Machine-learning estimates, not calculations

- zircon-type ZrSiO4, Ti–Be defect pair (Ti_Zr–Be_i): ML-hybrid DFT (HSE06) (remark: shallow levels aren't counted) transition level above valence band (+1/0) 4.92 eV
- 4H-SiC (space group P63mc), Te on Si's site next to a vacancy of Si: ML-estimated hybrid DFT (HSE06) (remark: shallow levels aren't counted) transition level above valence band (+2/+1) 0.07 eV